- monoclinic Ba<sub>5</sub>(PO<sub>4</sub>)<sub>2</sub>(WO<sub>4</sub>)W [Pm]: ML-r²SCAN band-gap shift per unit pressure 2 meV/GPa